Estimated by a model fitted to DFT

Crystal & Space group & System & Method & Result \\
\hline
monoclinic HfO$_2$ & - & C interstitial adjacent to substitutional Fe on the Hf site (C$_{i}$–Fe$_{Hf}$) & surrogate hybrid DFT (HSE06) & binding energy (positive if they attract) (Fe_Hf(0) + C_i(+4) → Fe_Hf–C_i(+4)) 0.77 eV \\
3C-GaP & - & substitutional Si on the Ga site adjacent to substitutional Cl on the P site (Si$_{Ga}$–Cl$_{P}$) & ML-predicted hybrid DFT (HSE06) & binding energy (positive if they attract) (Fermi level at the conduction band's bottom) 0.61 eV \\
h-BN & - & missing B atom adjacent to substitutional F on the N site (V$_{B}$–F$_{N}$) & ML-estimated hybrid DFT (HSE06) & binding energy (positive if they attract) (F_N(0) + v_B(-1) → F_N–v_B(-1)) 5.66 eV \\
monoclinic Ga$_2$O$_3$ & - & substitutional S on the O site adjacent to an O-on-Ga antisite defect (S$_{O}$–O$_{Ga}$) & estimated hybrid DFT (HSE06) & binding energy (positive if they attract) (Fermi level at the host's own trapped hole's level) 0.42 eV \\
α-quartz SiO$_2$ & P3$_2$21, no. 154 & substitutional Sn on the Si site adjacent to substitutional Na on the Si site (Sn$_{Si}$–Na$_{Si}$) & estimated hybrid DFT (HSE06) & binding energy (positive if they attract) (between neutral defects) 0.86 eV \\
cassiterite (SnO$_2$) & - & Ni interstitial adjacent to a missing Sn atom (Ni$_{i}$–V$_{Sn}$) & surrogate hybrid DFT (HSE06) & binding energy (positive if they attract) (v_Sn(-2) + Ni_i(+1) → v_Sn–Ni_i(-1)) 4.94 eV \\
rhombohedral perovskite LaAlO$_3$ & - & substitutional Sn on the La site adjacent to substitutional Mg on the La site (Sn$_{La}$–Mg$_{La}$) & estimated hybrid DFT (HSE06) & binding energy (positive if they attract) (Fermi level at the conduction band's bottom) 0.08 eV \\
baddeleyite (ZrO$_2$) & - & missing O atom adjacent to substitutional P on the Zr site (V$_{O}$–P$_{Zr}$) & ML-estimated hybrid DFT (HSE06) & binding energy (positive if they attract) (between neutral defects) 1.49 eV \\
cubic CeO2 & - & Ge atom occupying a Ce lattice site paired with a C atom occupying an O lattice site & surrogate hybrid DFT (HSE06) & binding energy (positive if they attract) (C_O(+6) + Ge_Ce(0) → C_O–Ge_Ce(+6)) 1.55 eV \\
4H-SiC & P63mc & P on Si's site next to Pt on C's site & estimated hybrid DFT (HSE06) & binding energy (positive if they attract) (Fermi level at mid-gap) 0.87 eV \\
diamond cubic Si & - & K interstitial adjacent to Sb at a substitutional site (K$_{i}$–Sb$_{Si}$) & ML-estimated hybrid DFT (HSE06) & binding energy (positive if they attract) (Sb_Si(+1) + K_i(+1) + 2 e⁻ → Sb_Si–K_i(0)) -0.12 eV \\
tungstenite (WS$_2$) & P6$_3$/mmc, no. 194 & substitutional Ga on the W site adjacent to substitutional Al on the W site (Ga$_{W}$–Al$_{W}$) & ML-estimated hybrid DFT (HSE06) & binding energy (positive if they attract) (Al_W(-1) + Ga_W(-1) → Al_W–Ga_W(-2)) -0.1 eV \\